In0.5Ga0.5As0.9375Sb0.0625–Hg0.6875Mg0.3125S0.9375Se0.0625 heterointerface on GaAs(001)
functional: ML-HSE06 + SOC
remark: this method failed a lab check
band offset CBM(Hg0.6875Mg0.3125S0.9375Se0.0625) − CBM(In0.5Ga0.5As0.9375Sb0.0625): -0.52 eV

Si0.34375Ge0.65625/Si0.625Ge0.375 on Si(001)
functional: ML-HSE06 + SOC
remark: this method failed a lab check
band offset CBM(Si0.625Ge0.375) − CBM(Si0.34375Ge0.65625): -0.11 eV

InGaAs (In content 37.5%)–In0.875Al0.125As0.3125P0.6875 heterointerface on InP(110)
functional: ML-HSE06 + SOC
remark: this method failed a lab check
band offset CBM(In0.875Al0.125As0.3125P0.6875) − CBM(In0.375Ga0.625As): 0.36 eV

InGaAs (In content 68.75%)–In0.1875Al0.0625Ga0.75As0.5Sb0.5 heterointerface on InP(001)
functional: ML-HSE06 + SOC
remark: this method failed a lab check
band offset CBM(In0.1875Al0.0625Ga0.75As0.5Sb0.5) − CBM(In0.6875Ga0.3125As): 0.56 eV

InSb/Al0.4375Ga0.5625Sb on In0.8125Al0.1875Sb(001)
functional: ML-HSE06 + SOC
remark: this method failed a lab check
band offset CBM(Al0.4375Ga0.5625Sb) − CBM(InSb): 0.33 eV

ZnCdSe (Zn content 31.25%)–HgZnS (Hg content 37.5%) heterointerface on GaP(001)
functional: ML-HSE06 + SOC
remark: this method failed a lab check
band offset CBM(Hg0.375Zn0.625S) − CBM(Zn0.3125Cd0.6875Se): -0.10 eV

AlAsP (P content 6.25%)–GaAsP (P content 56.25%) heterointerface on InP(001)
functional: ML-HSE06 + SOC
remark: this method failed a lab check
band offset CBM(GaAs0.4375P0.5625) − CBM(AlAs0.9375P0.0625): -0.10 eV

In0.75Ga0.25As0.8125P0.1875–In0.8125Ga0.1875As0.75P0.25 heterointerface on In0.1875Al0.8125As0.8125Sb0.1875(001)
functional: ML-HSE06 + SOC
remark: this method failed a lab check
band offset CBM(In0.8125Ga0.1875As0.75P0.25) − CBM(In0.75Ga0.25As0.8125P0.1875): 0.01 eV

ZnO/In0.0625Al0.0625Ga0.875N on GaN(10−10)
functional: ML-HSE06 + SOC
remark: this method failed a lab check
band offset CBM(In0.0625Al0.0625Ga0.875N) − CBM(ZnO): 0.25 eV

InAs–AlGaSb (Al content 68.75%) heterointerface on In0.25Ga0.75Sb(001)
functional: ML-HSE06 + SOC
remark: this method failed a lab check
band offset CBM(Al0.6875Ga0.3125Sb) − CBM(InAs): 1.40 eV

InAlAs (In content 75%)–In0.6875Al0.125Ga0.1875As heterointerface on GaSb(001)
functional: ML-HSE06 + SOC
remark: this method failed a lab check
band offset CBM(In0.6875Al0.125Ga0.1875As) − CBM(In0.75Al0.25As): -0.14 eV

ZnSe/Zn0.375Cd0.0625Mg0.5625S0.75Se0.125Te0.125 on GaAs(001)
functional: ML-HSE06 + SOC
remark: this method failed a lab check
band offset CBM(Zn0.375Cd0.0625Mg0.5625S0.75Se0.125Te0.125) − CBM(ZnSe): 0.20 eV

InGaAs (In content 87.5%)–Ge heterointerface on GaAs(001)
functional: ML-HSE06 + SOC
remark: this method failed a lab check
band offset CBM(Ge) − CBM(In0.875Ga0.125As): 0.53 eV

In0.3125Ga0.6875As0.375Sb0.625–In0.0625Al0.6875Ga0.25As0.1875Sb0.8125 heterointerface on AlAs0.1875Sb0.8125(110)
functional: ML-HSE06 + SOC
remark: this method failed a lab check
band offset CBM(In0.0625Al0.6875Ga0.25As0.1875Sb0.8125) − CBM(In0.3125Ga0.6875As0.375Sb0.625): 0.83 eV

SiGe (Ge content 87.5%)–SiGe (Ge content 65.625%) heterointerface on Ge(001)
functional: ML-HSE06 + SOC
remark: this method failed a lab check
band offset CBM(Si0.34375Ge0.65625) − CBM(Si0.125Ge0.875): -0.20 eV

GaAs–In0.3125Al0.6875As0.25Sb0.75 heterointerface on GaSb(001)
functional: ML-HSE06 + SOC
remark: this method failed a lab check
band offset CBM(In0.3125Al0.6875As0.25Sb0.75) − CBM(GaAs): 1.13 eV

In0.8125Ga0.1875As0.5625P0.4375–In0.6875Al0.3125As0.5P0.5 heterointerface on InP(001)
functional: ML-HSE06 + SOC
remark: this method failed a lab check
band offset CBM(In0.6875Al0.3125As0.5P0.5) − CBM(In0.8125Ga0.1875As0.5625P0.4375): 0.41 eV

CdSe/In0.5Al0.5As0.375P0.625 on AlAs0.125Sb0.875(001)
functional: ML-HSE06 + SOC
remark: this method failed a lab check
band offset CBM(In0.5Al0.5As0.375P0.625) − CBM(CdSe): 0.64 eV

In0.4375Ga0.5625As0.125P0.875–GaAsP (P content 43.75%) heterointerface on GaAs(001)
functional: ML-HSE06 + SOC
remark: this method failed a lab check
band offset CBM(GaAs0.5625P0.4375) − CBM(In0.4375Ga0.5625As0.125P0.875): 0.12 eV

In0.375Ga0.625As0.125Sb0.875–GaSb heterointerface on GaSb(110)
functional: ML-HSE06 + SOC
remark: this method failed a lab check
band offset CBM(GaSb) − CBM(In0.375Ga0.625As0.125Sb0.875): 0.21 eV

In0.75Ga0.25As0.625Sb0.375–Zn0.125Cd0.8125Mg0.0625Se heterointerface on GaSb(110)
functional: ML-HSE06 + SOC
remark: this method failed a lab check
band offset CBM(Zn0.125Cd0.8125Mg0.0625Se) − CBM(In0.75Ga0.25As0.625Sb0.375): 0.14 eV

Al0.9375Ga0.0625As0.3125Sb0.6875/In0.5625Al0.4375As on AlAs0.0625Sb0.9375(001)
functional: ML-HSE06 + SOC
remark: this method failed a lab check
band offset CBM(In0.5625Al0.4375As) − CBM(Al0.9375Ga0.0625As0.3125Sb0.6875): -0.65 eV

ZnMgSe (Zn content 87.5%)–Hg0.0625Zn0.75Cd0.1875S0.25Se0.75 heterointerface on Si(001)
functional: ML-HSE06 + SOC
remark: this method failed a lab check
band offset CBM(Hg0.0625Zn0.75Cd0.1875S0.25Se0.75) − CBM(Zn0.875Mg0.125Se): -0.33 eV

In0.5Ga0.5As0.4375Sb0.5625–Al0.75Ga0.25As0.1875Sb0.8125 heterointerface on GaSb(001)
functional: ML-HSE06 + SOC
remark: this method failed a lab check
band offset CBM(Al0.75Ga0.25As0.1875Sb0.8125) − CBM(In0.5Ga0.5As0.4375Sb0.5625): 0.89 eV

In0.8125Al0.1875As0.5Sb0.5/In0.4375Al0.5625As0.125Sb0.875 on InP0.125Sb0.875(110)
functional: ML-HSE06 + SOC
remark: this method failed a lab check
band offset CBM(In0.4375Al0.5625As0.125Sb0.875) − CBM(In0.8125Al0.1875As0.5Sb0.5): 0.70 eV

GaAsP (P content 75%)–AlP heterointerface on AlAs0.5P0.5(001)
functional: ML-HSE06 + SOC
remark: this method failed a lab check
band offset CBM(AlP) − CBM(GaAs0.25P0.75): -0.56 eV

AlAs0.25P0.75/In0.875Ga0.125As0.6875P0.3125 on InP(001)
functional: ML-HSE06 + SOC
remark: this method failed a lab check
band offset CBM(In0.875Ga0.125As0.6875P0.3125) − CBM(AlAs0.25P0.75): -0.32 eV

Al0.1875Ga0.8125As0.0625Sb0.9375–In0.1875Al0.8125As0.9375Sb0.0625 heterointerface on InAs(001)
functional: ML-HSE06 + SOC
remark: this method failed a lab check
band offset CBM(In0.1875Al0.8125As0.9375Sb0.0625) − CBM(Al0.1875Ga0.8125As0.0625Sb0.9375): -0.09 eV

ZnCdS (Zn content 56.25%)–Al0.6875Ga0.3125As0.75Sb0.25 heterointerface on InP(001)
functional: ML-HSE06 + SOC
remark: this method failed a lab check
band offset CBM(Al0.6875Ga0.3125As0.75Sb0.25) − CBM(Zn0.5625Cd0.4375S): 0.64 eV

Hg0.5625Mg0.4375S0.5625Te0.4375/In0.125Al0.375Ga0.5As0.8125Sb0.1875 on Hg0.25Cd0.75S(001)
functional: ML-HSE06 + SOC
remark: this method failed a lab check
band offset CBM(In0.125Al0.375Ga0.5As0.8125Sb0.1875) − CBM(Hg0.5625Mg0.4375S0.5625Te0.4375): 0.63 eV

Al0.0625Ga0.9375As0.4375Sb0.5625–In0.0625Al0.9375As0.5625Sb0.4375 heterointerface on In0.875Ga0.125P(110)
functional: ML-HSE06 + SOC
remark: this method failed a lab check
band offset CBM(In0.0625Al0.9375As0.5625Sb0.4375) − CBM(Al0.0625Ga0.9375As0.4375Sb0.5625): 0.08 eV

InGaAs (In content 31.25%)–InAlAs (In content 18.75%) heterointerface on GaP(001)
functional: ML-HSE06 + SOC
remark: this method failed a lab check
band offset CBM(In0.1875Al0.8125As) − CBM(In0.3125Ga0.6875As): -0.04 eV